Crystal & System & Functional & Result \\
\hline
molybdenum & dilute limit of Ti doping & ML-r2SCAN & dissolution energy from the elemental solute -0.98 eV \\
cubic BaF$_{2}$ (111)/SiC (100) (F$\bar{4}$3m) heterojunction, lattice match 2 & - & ML-r2SCAN+rVV10 with HSE06 band edges & hole barrier from BaF$_{2}$ into SiC -5.05 eV \\